Estimates, from a fitted model

Columns: ML-estimated fundamental band gap [electron volts]; ML-estimated bulk modulus [gigapascals]
Sc7OCl12 0.9 36
Na0.97Rb0.03Nb3P3O12 3.1 56
Ba1.96Sr0.04CaIn2As4 0.74 43
Ag2SbBr3F2 2.7 22
Cd6Se5Cl2 2.1 38
Al0.9Mn0.1N 5.1 200
Cs2TiAg2Se4 2.0 22
Tb4Ti(TeO)4 0.15 54
Mg2C3BrN2 4.8 32
YbRhO3 1.7 200
AgScP2Br2O8 3.7 57
rhombohedral Na4Hg0.99Zn0.01P2 [R-3m] 1.5 26
Ni0.7Sr0.3O 2.0 100
InSb0.16As0.84 0.24 57
Ge0.3Si0.7Sn 0.69 63
Lu0.35O4Pr0.65V 3.4 120
P4Os0.2Pt0.8 0.49 150
Li2Ge0.9Si0.1PbS4 2.5 44
Cs3Bi0.8Sb0.2 0.68 12
CsTbSeS 3.2 43
hexagonal TaTl0.25K0.75Ge3O9 [P-6c2] 4.3 73
NaLaBe6Se5S3 2.7 58
monoclinic W0.5Mo0.5S3 [P21/c] 1.6 23
Cs3Sb1.47Bi0.53Cl9 2.8 14
NaSbPtS2 1.3 45
TiAg(IO4)2 2.7 51
NaSm(AsSe3)2 1.4 32
Rb3ZrSc3O8 5.0 90
LiBi3O5 2.7 44
KGd0.98Tb0.02P4O12 7.2 58
triclinic Mg32Zr17O64 [P1] 5.7 150
Mg3Al6GeSe5S9 3.4 47